These calculated values have been blurred a little, so none is exact.

Within approximate r2SCAN+rVV10, the unrelaxed work of separation for 1L SnS on a RuAl(110) electrode comes to about 1.69 J/m².
Result for crystalline Ta<sub>3</sub>Zr on top of a-ZrO<sub>2</sub> (remark: a learned potential made the glass), approximate r²SCAN level, unrelaxed work of separation: about 4.08 J/m².
The approximate r²SCAN unrelaxed work of separation for crystalline Mo<sub>3</sub>Ru on top of a-Al<sub>2</sub>O<sub>3</sub>, with 7 interfacial O atoms per nm² (remark: a learned potential made the glass) is about 1.82 J/m².
The approximate r²SCAN number for the unrelaxed work of separation of largely disordered Sr<sub>3</sub>Ni on top of a-Al<sub>2</sub>O<sub>3</sub> (remark: a learned potential made the glass) is about 3.2 J/m².
For a system consisting of largely disordered Al<sub>3</sub>Cu on top of a-ZrO<sub>2</sub>, with 2 interfacial O atoms per nm² (remark: a learned potential made the glass), the approximate r²SCAN unrelaxed work of separation is 2.66 J/m².
Evaluating the unrelaxed work of separation for 1L GaTe on a Ti(11-20) electrode (remark: the sheet didn't stay whole) with approximate r2SCAN+rVV10 gives about 3.5 J/m².
Within the approximate r²SCAN approximation, the unrelaxed work of separation for Nb<sub>3</sub>Si on top of a-Al<sub>2</sub>O<sub>3</sub> (remark: a learned potential made the glass) takes the value about 1.97 J/m².
What does approximate r²SCAN give for the unrelaxed work of separation of Ta<sub>3</sub>Nb on top of a-Al<sub>2</sub>O<sub>3</sub> (remark: a learned potential made the glass)? about 2.87 J/m².
With approximate r2SCAN+rVV10, the unrelaxed work of separation for 1L PtTe<sub>2</sub> on an Au(111) electrode is 0.63 J/m².
Turning to 1L Bi<sub>2</sub>Te<sub>3</sub> on an Ag(110) electrode, the approximate r2SCAN+rVV10 unrelaxed work of separation amounts to 0.50 J/m².
In the approximate r2SCAN+rVV10 description of 1L ZrS<sub>3</sub> on a NiSi<sub>2</sub>(110) electrode, the unrelaxed work of separation is about 0.7 J/m².
The unrelaxed work of separation for 1L InSe on a Nb(100) electrode (remark: the sheet didn't stay whole), according to approximate r2SCAN+rVV10, is 4.44 J/m².
The approximate r²SCAN unrelaxed work of separation for crystalline W<sub>3</sub>TiN<sub>4</sub> on top of a-ZrO<sub>2</sub> (remark: a learned potential made the glass) is 2.6 J/m².
When crystalline MoTiN<sub>2</sub> on top of a-HfO<sub>2</sub>, with 7 interfacial O atoms per nm² (remark: a learned potential made the glass) is treated with approximate r²SCAN, the unrelaxed work of separation is about 4.5 J/m².
For 1L PtS<sub>2</sub> on a Td-WTe<sub>2</sub> electrode, the approximate r2SCAN+rVV10 unrelaxed work of separation is about 0.53 J/m².
The approximate r2SCAN+rVV10 number for the unrelaxed work of separation of 1L h-BN on a RhTe<sub>2</sub> electrode is 0.2 J/m².
For AlRe on amorphous Al2O3 (remark: a learned potential made the glass), the unrelaxed work of separation expected from approximate r²SCAN is about 1.87 J/m².
The short answer is that the approximate r²SCAN unrelaxed work of separation for Pb<sub>3</sub>Mo on top of a-Al<sub>2</sub>O<sub>3</sub> (remark: a learned potential made the glass) is about 0.5 J/m².
